Estimated by a model fitted to DFT

1. V8N(100) covered by Pd5B2(201): estimated r²SCAN+rVV10 interface separation energy 4.76 J/m2
2. Im-3m Cs(111) on Pmmn TaNi3(100): estimated r²SCAN+rVV10 interface separation energy 0.99 J/m2
3. PdCoO2(0001) covered by Zn(0001): estimated r²SCAN+rVV10 interface separation energy 4.15 J/m2
4. La2O2S(0001) covered by Pb3O4(110): estimated r²SCAN+rVV10 interface separation energy 0.6 J/m2
5. Ba3MgNb2O9(0001) covered by Rh(111): estimated r²SCAN+rVV10 (remark: this method failed a lab check: work of separation) interface separation energy 1.23 J/m2
6. Nb3B2(111) covered by NbAs2(20-1): estimated r²SCAN+rVV10 interface separation energy 3.86 J/m2
7. Pd(100) covered by CoSi2(110): estimated r²SCAN+rVV10 interface separation energy 4.32 J/m2
8. Pm-3m NiAl(110) on Pm-3m Pd3Sn(100): estimated r²SCAN+rVV10 interface separation energy 3.67 J/m2
9. YNi2(100) covered by ZrIr3(100): estimated r²SCAN+rVV10 interface separation energy 4.37 J/m2
10. F-43m SiC(100) on Fd-3m Si(100): estimated r²SCAN+rVV10 interface separation energy 4.2 J/m2
11. Pt(100) covered by LaZn5(10-10): estimated r²SCAN+rVV10 interface separation energy 4.72 J/m2
12. PdTe2(0001) covered by HfIr3(111): estimated r²SCAN+rVV10 interface separation energy 2.3 J/m2
13. Fd-3m ZrMo2(100) on Fd-3m YRh2(100): estimated r²SCAN+rVV10 interface separation energy 5.5 J/m2
14. P63/mcm Hf5Ge3(10-10) on F-43m GaAs(100): estimated r²SCAN+rVV10 (remark: this method failed a lab check: work of separation) interface separation energy 2.79 J/m2
15. ScAlCO(01-12) covered by HfTe2(0001): estimated r²SCAN+rVV10 (remark: this method failed a lab check: work of separation) interface separation energy 0.51 J/m2
16. TaAs2(10-1) covered by Mo3Si(100): estimated r²SCAN+rVV10 interface separation energy 2.88 J/m2
17. SrCN2(01-12) covered by SrZnO2(100): estimated r²SCAN+rVV10 interface separation energy 0.49 J/m2
18. Ba2ZnN2(110) covered by HfSiO4(100): estimated r²SCAN+rVV10 interface separation energy 0.73 J/m2
19. As2Se3(010) covered by BaZrO3(110): estimated r²SCAN+rVV10 interface separation energy 0.6 J/m2
20. Mg3Sb2(10-11) covered by Te2O5(001): estimated r²SCAN+rVV10 interface separation energy 1 J/m2
21. HfRu(110) covered by Ag(111): estimated r²SCAN+rVV10 interface separation energy 2.88 J/m2
22. Im-3m Ra(100) on P6222 TaGe2(10-11): estimated r²SCAN+rVV10 interface separation energy 1.81 J/m2
23. R-3m LiPb(01-12) on Pm-3n V3Ge(100): estimated r²SCAN+rVV10 interface separation energy 1.95 J/m2
24. V3S(101) covered by TmTl(111): estimated r²SCAN+rVV10 interface separation energy 2.63 J/m2